Machine-learning estimates, not calculations

Formula; Method; Work of separation [J m-2]
tetragonal NiSi3P4(100) deposited on tetragonal BaO2(001); surrogate r²SCAN+rVV10; 1.6
cubic LaCd(100) deposited on cubic LaH2(110); surrogate r²SCAN+rVV10; 1.43
fluorite CaF2(110) deposited on cubic Cu3NbS4(110); surrogate r²SCAN+rVV10; 0.57
tetragonal PdHg(101) deposited on cubic ScAl3(100); surrogate r²SCAN+rVV10; 2.91